Machine-learning estimates, not calculations

Formula & Functional & Remark & Work of separation [J m-2] \\
\hline
Fd-3m Fe$_3$O$_4$(111) on Pm-3m LaPd$_3$(111) & ML-predicted r²SCAN+rVV10 & - & 2.95 \\
Pm-3m FeRh(110) on I-43d Bi$_4$Ge$_3$O$_{12}$(110) & ML-predicted r²SCAN+rVV10 & this method failed a lab check: work of separation & 1.65 \\